Compound, Symmetry, System, Functional, Remark, Result
hexagonal Be1 Te1, "P6₃mc, #186", "Be-site Ba, in the growth that favours it most", ML-r2SCAN with HSE06 band edges, further charges may be stable, E_form (EF at midgap) 3.3 eV
film of fcc Ag (111) on tetragonal Sr₃Ti₂O₇ (001), -, -, ML-r2SCAN+rVV10 with HSE06 band edges, this method failed a lab check, n-type Schottky barrier 1.2 eV
K2EuSiSe5, P21/c, -, ML-G0W0 with spin-orbit coupling, -, estimated energy band gap 1.9 eV
tetragonal Bi1 Mg1 O6 Ta1, "P4₂nm, #102", -, ML-DFT (r2SCAN), -, valence-band hole effective mass 2.2 m_e
a-Zn₀.₈₁Ti₀.₁₃Si₀.₀₆O₁.₁₉, -, -, ML-r2SCAN+rVV10, a learned potential made the glass, Young's modulus (Y) 92 GPa
rhombohedral Cl3 Cs3 Gd1 I3, "R3, #146", -, ML-r2SCAN+rVV10, -, estimated energy band gap 3.0 eV
a-In₀.₉₃Ga₀.₀₃Zn₀.₀₄Ox, -, -, ML-r2SCAN+rVV10, a learned potential made the glass, Young's modulus (Y) 109 GPa
Im-3m Li(110) on I41/amd ZrSnO4(101), -, -, ML-r2SCAN+rVV10, this method failed a lab check, work of separation 2.5 J m⁻²